Rough figures, taken from calculations and perturbed at random

GaSb, diffusion of gallium-site hafnium via gallium vacancies, 2- charge state by approximate HSE06 (remark: At the lowest form or the saddle a carrier is only weakly bound, and spreads over much of the supercell) => barrier to long-range migration in three dimensions 2.14 eV
tetragonal SrTiO3, aluminum interstitial migration, 3+ charge state by approximate r²SCAN => barrier to long-range migration in three dimensions 0.08 eV
SiO2 (P3221), Fe migration by the interstitial mechanism, α-quartz, charge +2, unpaired electrons: 4 by approximate r²SCAN => Em along [0 0 1] 0.06 eV
corundum Al2O3, ruthenium interstitial migration, 2+ charge state by approximate r²SCAN (remark: At the highest saddle the closed shell isn't the lowest electronic state) => Em along [0 0 1] 4.87 eV
rutile TiO2, diffusion of oxygen-site sulfur via oxygen vacancies, 2+ charge state by approximate r²SCAN => Em in the (0 0 1) plane 1.29 eV
ZnSe, silicon interstitial migration, neutral charge state by approximate r²SCAN => barrier to long-range migration in three dimensions 0.64 eV
orthorhombic YF3, potassium interstitial migration, 1+ charge state by approximate r²SCAN => Em along [0 1 0] 0.44 eV
fluorite-type CaF2, diffusion of calcium-site lithium via calcium vacancies, 3- charge state by approximate HSE06 (remark: The guest and the vacancy have formal charges of one sign, so they may repel, and be kept together only by the definition) => barrier to long-range migration in three dimensions 1.55 eV
AlN (P63mc), Fe migration by the interstitial mechanism, wurtzite, charge 0, unpaired electrons: 2 by approximate HSE06 (remark: 2 of the search's elastic bands or relaxations gave no result, which could hide a lower path) => Em in the (0 0 1) plane 0.52 eV
Ga2O3 (C2/m), W migration by the interstitial mechanism, β-phase, charge +6 by approximate HSE06 (remark: r2SCAN's barrier changed by +0.30 eV from the smaller supercell to the larger, so it may not be converged in the cell's size; The r2SCAN search in 90 sites also met a path whose top is at only about 1.7 eV) => Em along [0 1 0] 2.2 eV
HfZrO4 (Pc), C migration by the interstitial mechanism, ordered ferroelectric, charge +4 by approximate r²SCAN => Em along [1 0 0] 0.77 eV
BeO (P63mc), Sc migration by the vacancy mechanism, wurtzite, on Be's site, paired with a vacancy of Be, charge -1 by approximate r²SCAN => Em in the (0 0 1) plane 2.72 eV